The (110) surface of CeHf2N4 (Cmcm) was studied in ML-r²SCAN+rVV10, where its electron work function equals 4.15 eV.